Q: What does ML-r²SCAN+rVV10 with HSE06 band edges give for the SrZn2P2 (0001) [P-3m1]/FeSe2 (010) [Pnnm] heterojunction?
A: The VBO (SrZn2P2 − FeSe2) is 0.30 eV.

Q: What does ML-r²SCAN+rVV10 with HSE06 band edges give for P-3m1 CaCd2Sb2(0001) on C2221 Y3TaO7(110)?
A: The VBO (CaCd2Sb2 − Y3TaO7) is 3.76 eV.

Q: What does ML-r²SCAN+rVV10 with HSE06 band edges give for the ZnSe (110) [F-43m]/YSF (0001) [P63/mmc] heterojunction?
A: The VBO (ZnSe − YSF) is 1.09 eV.

Q: What does ML-r²SCAN+rVV10 with HSE06 band edges give for the BaTiO3 (110) [P4mm]/YPO4 (110) [I41/amd] heterojunction?
A: The VBO (BaTiO3 − YPO4) is 0.88 eV.

Q: What does ML-r²SCAN+rVV10 with HSE06 band edges give for F-43m GaSb(110) on Pmn21 Cu3PSe4(010)?
A: The VBO (GaSb − Cu3PSe4) is 0.58 eV.

Q: What does ML-r²SCAN+rVV10 with HSE06 band edges give for the CoAsS (010) [Pca21]/MnF2 (100) [P42/mnm] heterojunction, lattice match 2?
A: The VBO (CoAsS − MnF2) is 1.06 eV.

Q: What does ML-r²SCAN+rVV10 with HSE06 band edges give for the SnSe (100) [Pnma]/GeS (001) [Pnma] heterojunction?
A: The VBO (SnSe − GeS) is 0.26 eV.

Q: What does ML-r²SCAN+rVV10 with HSE06 band edges give for the PbS (100) [Fm-3m]/Ca4Bi2O (001) [I4/mmm] heterojunction?
A: The VBO (PbS − Ca4Bi2O) is -0.86 eV.